# Machine-learning estimates for materials that may not exist (not simulated directly)

At the ML-DFT (r2SCAN) level, In3Fe13Sn4Au4 (P31m) shows an E_f of 0.06 eV/atom.
At the ML-DFT (r2SCAN) level, BaSr2YIn4 (R-3m) shows an E_f of -0.52 eV/atom.
At the ML-DFT (r2SCAN) level, MgHgZn2S4 (I-42m, #121) shows an E_f of -0.95 eV/atom.
According to ML-DFT (r2SCAN), Pd4PtBi2 (C2/m, #12) has an E_f of -0.19 eV/atom.
According to ML-DFT (r2SCAN), Fe5AlSi2 (P4/mmm, #123) has an E_f of -0.21 eV/atom.
At the ML-r²SCAN+D4 level, Mg2B (R3m, #160) shows an E_f of -0.07 eV/atom.
At the ML-hybrid DFT (HSE06) level, Zn4H2SeBr4 (Cmc21, #36) shows an E_f of -0.70 eV/atom.
At the ML-DFT (r2SCAN) level, YIn2B3Ir8 (Fm-3m, #225) shows an E_f of -0.43 eV/atom.
According to ML-DFT (r2SCAN), Mg3Sc6Ni24Hg2N (C2, #5) has an E_f of -0.34 eV/atom.
According to ML-DFT (r2SCAN), MgGaTiN3 (Cc) has an E_f of -1.17 eV/atom.
At the ML-r²SCAN+rVV10 level, NbP4Se10Cl5 (Cm, #8) shows an E_f of -0.51 eV/atom.
According to ML-DFT-PBEsol, Ni3S8 (R-3, #148) has an E_f of -0.32 eV/atom.